Crystal, Functional, Remark, Static dielectric constant ε_0
amorphous Sc₂O₃-GeO₂ (molar ratio 44.9:55.1), ML-r²SCAN, a learned potential made the glass, 14.5
"amorphous B₂O₃-Y₂O₃ (45 mol% Y₂O₃, balance B₂O₃)", ML-r²SCAN, a learned potential made the glass, 10.8
amorphous Al43Hf35La22 oxide, ML-r²SCAN, a learned potential made the glass, 16.1
amorphous SiO₂/GeO₂-doped SnO₂ (16 mol% SiO₂ and 8 mol% GeO₂), ML-r²SCAN, a learned potential made the glass, 12.4
amorphous La₂O₃-SiO₂-WO₃-HfO₂ (molar ratio 22:34.1:26.8:17.1), ML-r²SCAN, a learned potential made the glass, 13.6
amorphous Al₀.₄Si₀.₃₇Bi₀.₂₃O₀.₉₉N₀.₄₆, ML-r²SCAN, a learned potential made the glass, 11.2
amorphous PbO-SiO₂ (molar ratio 66:34), ML-r²SCAN, a learned potential made the glass, 15.6
amorphous Ge₄₉S₃₂Sb₁₉, ML-r²SCAN, a learned potential made the glass, 24.0
amorphous HfO₂-Y₂O₃-Al₂O₃ (molar ratio 72.6:14.6:12.7), ML-r²SCAN, a learned potential made the glass, 17.4
amorphous Nb₂O₅-La₂O₃-Al₂O₃ (molar ratio 44:39:17), ML-r²SCAN, a learned potential made the glass, 20.7
amorphous SrO/MgO-doped HfO₂ (13 mol% SrO and 6 mol% MgO), ML-r²SCAN, a learned potential made the glass, 17.6
amorphous Al45Fe30Hf25 oxynitride with 8% N, ML-r²SCAN, a learned potential made the glass, 13.6
amorphous Si₀.₄₃Al₀.₄₁Ca₀.₁₆O₁.₂₇N₀.₂₄, ML-r²SCAN, a learned potential made the glass, 7.8
amorphous TiO₂-P₂O₅ (molar ratio 70.1:29.9), ML-r²SCAN, a learned potential made the glass, 13.2
amorphous Zr39N61 at 2.482 g/cm³, ML-r²SCAN, a learned potential made the glass, 24.6
amorphous Zr₀.₅₉Ca₀.₃₁Si₀.₁O₀.₆₆N₀.₆₉, ML-r²SCAN, a learned potential made the glass, 21.6